{"compound": "film of SiO2(110) [I-42d] on orthorhombic SrV2O6(001)", "method": "ML-r2SCAN+rVV10", "remark": "this method failed a lab check", "work of interfacial separation [J/m²]": 1.74}
{"compound": "orthorhombic Cl4Gd3O4U", "space_group": "Amm2", "method": "ML-r2SCAN+rVV10", "electron effective mass m* [m_0]": 3.1}
{"compound": "cubic AsTi3(100) surface", "space_group": "Fm-3m", "method": "ML-DFT (r2SCAN)", "work function [eV]": 3.52}
{"compound": "monoclinic Co2La5Mg4Pt2Sn", "space_group": "C2", "method": "ML-DFT (r2SCAN)", "bulk elastic modulus [GPa]": 58}
{"compound": "YbPd2Mg3", "space_group": "P6/mmm", "system": "Mg migration by the interstitial mechanism, path: the easiest", "method": "ML-r2SCAN on a learned potential's paths", "migration energy [eV]": 0.39}
{"compound": "amorphous Mo68La18Ga14 oxide", "method": "ML-r2SCAN+rVV10", "remark": "a learned potential made the glass", "formation energy per atom [eV/atom]": -2.53}
{"compound": "cubic Ce3InN", "space_group": "Pm-3m", "system": "V_{N} migration, path: the easiest", "method": "ML-r2SCAN on a learned potential's paths", "migration energy [eV]": 2.52}
{"compound": "tetragonal AlMg30O32Zn", "space_group": "P4/mmm", "method": "ML-hybrid DFT (HSE06)", "predicted E_gap [eV]": 0.23}
{"compound": "tetragonal Co2O6Ta", "space_group": "P42/mnm", "method": "ML-DFT (r2SCAN)", "bulk elastic modulus [GPa]": 250}
{"compound": "CuGa3As2Te2", "space_group": "No. 115", "system": "Tm dopant on a Ga site", "method": "ML-DD-RSH-CAM", "remark": "further charges may be stable; 4f levels left out", "transition level ε(+/0) measured from the VBM [eV]": 0.01}
{"compound": "cubic ZnSe(111)A with a hexagonal MoTe2(0001) overlayer", "method": "ML-r2SCAN+rVV10 with HSE06 band edges", "VBO (MoTe2 relative to ZnSe) [eV]": -0.06}
{"compound": "orthorhombic BiHgIrTiZr2(010) surface", "space_group": "Amm2", "method": "ML-DFT (r2SCAN)", "specific surface energy [J/m²]": 1.18}
{"compound": "a-ZrO2 with a crystalline CrTaN2 metal gate", "method": "ML-DFT (r2SCAN)", "remark": "a learned potential made the glass", "W_sep (unrelaxed) [J/m²]": 2.54}
{"compound": "rhombohedral Ba3F2N2Sr", "space_group": "R3m", "method": "ML-DFT (r2SCAN)", "electron effective mass m* [m_0]": 0.66}
{"compound": "rhombohedral Ir8Ni3Ru", "space_group": "R-3m", "method": "ML-DFT (r2SCAN)", "predicted E_gap [eV]": 0.00}
{"compound": "monoclinic Ca9CuO10(113) surface", "space_group": "C2/m", "method": "ML-r2SCAN+U+rVV10", "valence band maximum below the vacuum level [eV]": 4.09}